Crystal, Method, Remark, Young's modulus [GPa]
amorphous Ga34Se38Sn28, ML-r2SCAN+rVV10, a learned potential made the glass, 42.3
amorphous Si₃₄Te₃₃Se₃₃ (at.%), ML-r2SCAN+rVV10, a learned potential made the glass, 15.4
amorphous W₈₀Zr₄Te₁₆ (at.%), ML-r2SCAN+rVV10, a learned potential made the glass, 136
amorphous (La₂O₃)₀.₄₇₉(Al₂O₃)₀.₂₃₁(HfO₂)₀.₂₉₁, ML-r2SCAN+rVV10, a learned potential made the glass, 96
amorphous (In₂O₃)₀.₄₅₇(Ga₂O₃)₀.₂₁₆(ZnO)₀.₂₇₆(Al₂O₃)₀.₀₅₂, ML-r2SCAN+rVV10, a learned potential made the glass, 108
amorphous (ZrO₂)₀.₇₀₁(La₂O₃)₀.₂₅₃(Y₂O₃)₀.₀₄₅, ML-r2SCAN+rVV10, a learned potential made the glass, 109
amorphous (HfO₂)₀.₄₃₁(Y₂O₃)₀.₁₉₈(WO₃)₀.₃₇₁, ML-r2SCAN+rVV10, a learned potential made the glass, 88
amorphous (Ta₂O₅)₀.₆₂(Al₂O₃)₀.₂₁(Lu₂O₃)₀.₁₇, ML-r2SCAN+rVV10, a learned potential made the glass, 100
amorphous Zr₀.₇₇Si₀.₂₃O₁.₆₈₇N₀.₂₀₉, ML-r2SCAN+rVV10, a learned potential made the glass, 127
amorphous (Al₂O₃)₀.₄₇₂(SiO₂)₀.₄₂₅(Y₂O₃)₀.₁₀₂, ML-r2SCAN+rVV10, a learned potential made the glass, 115
amorphous Si₆₈B₃₂, ML-r2SCAN, a learned potential made the glass; the modulus is about 15% above a fully relaxed glass's, 109
amorphous Al₀.₇₂Mg₀.₂₈O₁.₂₀₃N₀.₁₀₅, ML-r2SCAN+rVV10, a learned potential made the glass, 148
amorphous Ge₂₅Te₁₈Se₅₇ (at.%), ML-r2SCAN+rVV10, a learned potential made the glass, 15.0
amorphous (Ta₂O₅)₀.₄₃₉(HfO₂)₀.₄₃₂(TiO₂)₀.₁₂₉, ML-r2SCAN+rVV10, a learned potential made the glass, 106
amorphous N₇₁Si₂₉ (density 3.013 g/cm³), ML-r2SCAN+rVV10, a learned potential made the glass, 305
amorphous Al50Co27Bi23 oxynitride with 41% N, ML-r2SCAN+rVV10, a learned potential made the glass, 112
amorphous (ZrO₂)₀.₇₂₆(Y₂O₃)₀.₂₇₄, ML-r2SCAN+rVV10, a learned potential made the glass, 130
amorphous Ge₂₂Te₅₁Se₁₆S₁₁ (at.%), ML-r2SCAN+rVV10, a learned potential made the glass, 18.2
amorphous Fe34Co27B19P20, ML-r2SCAN, a learned potential made the glass; the modulus is about 15% above a fully relaxed glass's, 178
amorphous Au94B6 oxynitride with 40% N, ML-r2SCAN+rVV10, a learned potential made the glass, 53
amorphous Ta₆Se₁₃S₈₁ (at.%), ML-r2SCAN+rVV10, a learned potential made the glass, 11.6
amorphous Ag₈Te₁₄Se₇₈ (at.%), ML-r2SCAN+rVV10, a learned potential made the glass, 17.4
amorphous In34Sn32Ge19Ga15 oxide, ML-r2SCAN+rVV10, a learned potential made the glass, 109
amorphous Si₀.₇₉B₀.₁₅Ca₀.₀₆O₁.₃₅₆N₀.₃₃₉, ML-r2SCAN+rVV10, a learned potential made the glass, 82
"amorphous B₅₈C₃₁N₁₁ (at.%, density 3.109 g/cm³)", ML-r2SCAN+rVV10, a learned potential made the glass, 591
amorphous Si83Al9K8 oxynitride with 49% N, ML-r2SCAN+rVV10, a learned potential made the glass, 138
Co₇₆Zr₁₅Ta₉ glass (at.%), ML-r2SCAN, a learned potential made the glass; the modulus is about 15% above a fully relaxed glass's, 142
Fe₇₂Ta₂₂Zr₆ glass (at.%), ML-r2SCAN, a learned potential made the glass; the modulus is about 15% above a fully relaxed glass's, 140
a-Al0.49Nb0.4Bi0.11O1.9, ML-r2SCAN+rVV10, a learned potential made the glass, 98
amorphous 68.8HfO₂-25Ta₂O₅-6.2SiO₂ (mol%), ML-r2SCAN+rVV10, a learned potential made the glass, 119
amorphous (HfO₂)₀.₈₈₃(Y₂O₃)₀.₁₁₇, ML-r2SCAN+rVV10, a learned potential made the glass, 143
amorphous Na31Mg27Hf24In18 oxide, ML-r2SCAN+rVV10, a learned potential made the glass, 92